Rough figures, taken from calculations and perturbed at random.

The approximate DFT (r2SCAN) complex binding energy (W_{In}[3+] + V_{Zn}[−] ⇌ (W_{In}-V_{Zn})[2+], positive means attraction) for W on In's site next to a vacancy of Zn in InGaZnO4 (P2/m, an ordered alloy) (remark: W_In(+3) may not be converged) is about 1.87 eV.
In approximate DFT (r2SCAN), the complex binding energy (Mg_{Zr}[2−] + Ta_{Zr}[+] ⇌ (Mg_{Zr}-Ta_{Zr})[−], positive means attraction) associated with Mg on Zr's site next to Ta on Zr's site in monoclinic ZrO2 (P21/c) is 0.2 eV.
With exchange and correlation described by approximate hybrid DFT (HSE06), the complex binding energy (Sn_{In}[+] + Ti_{In}[+] ⇌ (Sn_{In}-Ti_{In})[2+], positive means attraction) for a Sn–Ti defect pair (Sn_{In}–Ti_{In}) in bixbyite In2O3 is about 0.08 eV.
Property: complex binding energy (Ca_{Al}[0] + Hf_{Al}[+] ⇌ (Ca_{Al}-Hf_{Al})[+], positive means attraction); system: a Ca–Hf defect pair (Ca_{Al}–Hf_{Al}) in AlN; approximate DFT (r2SCAN) value: 0.21 eV.
The approximate PBE0 result for the complex binding energy (B_{Si}[+] + P_{Si}[+] ⇌ (B_{Si}-P_{Si})[2+], positive means attraction) of a B–P defect pair (B_{Si}–P_{Si}) in HfSiO4 (I4_1/amd) is 0.2 eV.
In approximate hybrid DFT (HSE06), the complex binding energy (Ge_{Y}[+] + N_{O}[−] ⇌ (Ge_{Y}-N_{O})[0], positive means attraction) associated with a Ge–N defect pair (Ge_{Y}–N_{O}) in cubic Y2O3 (Ia-3) is 1.49 eV.
As for Al on Hf's site next to Ti on Hf's site in HfO2 (Pca21), the complex binding energy (Al_{Hf}[0] + Ti_{Hf}[0] ⇌ (Al_{Hf}-Ti_{Hf})[0], positive means attraction) with approximate DFT (r2SCAN) comes out at 0.41 eV.
For reference, the approximate DFT (r2SCAN) complex binding energy (Li_{Ga}[2−] + Sc_{Ga}[0] ⇌ (Li_{Ga}-Sc_{Ga})[2−], positive means attraction) for Li on Ga's site next to Sc on Ga's site in wurtzite GaN (P63mc) is about 0.0 eV.
The table lists the approximate hybrid DFT (HSE06) complex binding energy (Mg_{In}[0] + Si_{In}[+] ⇌ (Mg_{In}-Si_{In})[+], positive means attraction) for a Mg–Si defect pair (Mg_{In}–Si_{In}) in bixbyite In2O3 (Ia-3) as about 1.0 eV.
Q: What is the approximate PBE0 complex binding energy (Ge_{Ga}[+] + O_{i}[2−] ⇌ (Ge_{Ga}-O_{i})[−], positive means attraction) for a Ge–O defect pair (Ge_{Ga}–O_{i}) in β-Ga2O3? A: about 1.28 eV.
